EuRu2CAu (space group Cmcm) by ML-r2SCAN meta-GGA → bulk modulus 151 GPa
SnBi8Se (space group I4, No. 79) by ML-r2SCAN+D4 → bulk modulus 35 GPa
Mg2Hg2S3Se (space group P-1, No. 2) by ML-r2SCAN+rVV10 → bulk modulus 52 GPa
RbGa5Se8 (space group Pmma, No. 51) by ML-r2SCAN+rVV10 → bulk modulus 32 GPa
Nb16InPbSi6C8 (space group P-62m, No. 189) by ML-r2SCAN meta-GGA → bulk modulus 196 GPa
Zn3Co3As2I6 (space group Pm, No. 6) by ML-r2SCAN+rVV10 → bulk modulus 24 GPa
Na4Ca3H5S2I5 (space group R-3m, No. 166) by ML-r2SCAN meta-GGA → bulk modulus 16 GPa
Zr5CaSi2 (space group I4/mcm, No. 140) by ML-r2SCAN meta-GGA → bulk modulus 94 GPa
Mg2Al5Zn2RePt4 (space group P-4, No. 81) by ML-r2SCAN+rVV10 → bulk modulus 145 GPa
Be2B2O5 (space group Fdd2, No. 43) by ML-r2SCAN meta-GGA → bulk modulus 174 GPa
WAuO2 (space group R-3m, No. 166) by ML-r2SCAN+rVV10 → bulk modulus 204 GPa
Ti3VC4 (space group Cmmm, No. 65) by ML-r2SCAN meta-GGA → bulk modulus 280 GPa
Y8InMo4 (space group I4/m) by ML-r2SCAN+rVV10 → bulk modulus 68 GPa
Pd4Si3As (space group Pm) by ML-DFT (PBEsol) → bulk modulus 154 GPa
Zn6CuO6 (space group R-3) by ML-r2SCAN meta-GGA → bulk modulus 136 GPa
La2PdSi3 (space group Imm2, No. 44) by ML-r2SCAN+rVV10 → bulk modulus 97 GPa
LaTiSbO6 (space group P-1, No. 2) by ML-r2SCAN meta-GGA → bulk modulus 133 GPa
RuIrSbTeO2 (space group P2_1, No. 4) by ML-r2SCAN+rVV10 → bulk modulus 165 GPa
CaMg8Sn2Pd (space group P-6m2, No. 187) by ML-r2SCAN meta-GGA → bulk modulus 48 GPa
BaCuAs2 (space group Cmcm) by ML-r2SCAN meta-GGA → bulk modulus 63 GPa
Nb5Ti2Mo2B2 (space group Cmmm, No. 65) by ML-r2SCAN meta-GGA → bulk modulus 194 GPa
MnFeS2 (space group P-4m2, No. 115) by ML-r2SCAN meta-GGA → bulk modulus 25 GPa
ZnZr2NiAu2Al3 (space group F-43m, No. 216) by ML-r2SCAN meta-GGA → bulk modulus 136 GPa
Ge2Mn3Rh (space group P6_3/mmc, No. 194) by ML-r2SCAN meta-GGA → bulk modulus 108 GPa